Machine-learning estimates, not calculations

According to ML-r²SCAN+rVV10, the orthorhombic Ba₂ZnSb₂(110)/orthorhombic Ba₂ZnBi₂(011) interface has an interface separation energy of 1.1 J m⁻².
At the ML-r²SCAN+rVV10 level, the rock-salt TbTe(100)/CrB-type TaB(001) interface shows an interface separation energy of 2 J m⁻².
At the ML-r²SCAN+rVV10 level, the cubic ScAl₃(110)/hexagonal LiPd(0001) interface shows an interface separation energy of 3.4 J m⁻².
At the ML-r²SCAN+rVV10 level, the tetragonal YB₄(001)/cubic Nb₃Ge(100) interface shows an interface separation energy of 4.5 J m⁻².